Estimated by a model fitted to DFT

1. ferroelectric orthorhombic hafnia, W$_\text{Hf}$–Fe$_\text{i}$ complex: estimated hybrid DFT (HSE06) (remark: shallow levels aren't counted) transition level above valence band (+3/+2) 2.68 eV